These calculated values have been blurred a little, so none is exact.

For vanadium migration by the vacancy mechanism in Co (P63/mmc, hcp, on Co's site, paired with a vacancy of Co), the energy of the highest saddle point for an impurity jump expected from approximate r2SCAN is about 0.3 eV.
Within the approximate r2SCAN approximation, the energy barrier for migration within the (0 0 1) plane for diffusion of interstitial Co in tungsten disulphide (P63/mmc, bulk 2H, q=+1, unpaired electrons: 2) takes the value about 0.03 eV.
Method: approximate PBE0; property: (1−/2−) charge transition level above the VBM; structure: C on N's site next to a vacancy of B in h-BN (P63/mmc) (remark: C_N–v_B can rearrange into a lower defect); value: 3.75 eV.
The table lists the approximate r2SCAN with HSE06 band edges ΦBn for YSi/ZnO (10-10) (remark: this method failed its lab check) as -0.2 eV.
The approximate HSE06 result for the (1−/2−) charge transition level below the CBM of Cu at the Ga position next to Mg at the Ga position (Cu_Ga–Mg_Ga) in zincblende gallium(III) arsenide (F-43m) is 1.02 eV.
[approximate r2SCAN] The band offset shift (Si0.5Ge0.5 − Ge) for Pb in place of Ge or Si at the interface of Si0.5Ge0.5 on Ge(001) (0.78×10¹⁴ per cm²) (remark: the alloy is an ordered stand-in) is about -0.01 eV.
We report the approximate r2SCAN E_seg,min for selenium in titanium at 900 K as about -0.90 eV.
Evaluating the free energy of solute segregation to grain boundaries for iodine in platinum at 450 K with approximate r2SCAN gives -0.95 eV.
Going by approximate HSE06, the ΔE for solute transfer (bulk GaAs → bulk Al0.5Ga0.5As) for tellurium substituted for arsenic at the interface of Al0.5Ga0.5As grown on GaAs(001) (1.56×10¹⁴ per cm²) should be about 0.05 eV.
Method: approximate HSE06; property: energy of the highest saddle point for an impurity jump; structure: vacancy-assisted diffusion of substitutional Be on Ga sites in gallia (C2/m, β-phase, q=-4) (remark: The guest and the vacancy have formal charges of one sign, so they may repel, and be kept together only by the definition); value: about 1.91 eV.
The table lists the approximate HSE06 ΔE for solute transfer (bulk In0.5Ga0.5P → bulk In0.5Al0.5P) for substitutional B on the Al, Ga or In site at the In0.5Al0.5P/In0.5Ga0.5P(001) heterointerface (1.55×10¹⁴ per cm²) as about 0.07 eV.
For the binding energy for neutral pair from neutral constituents (isolated defects minus complex) for Ti at the Hf position next to Y at the Zr position (Ti_Hf–Y_Zr) in hafnium zirconate (Pc, an ordered alloy), the approximate HSE06 value is 0.50 eV.
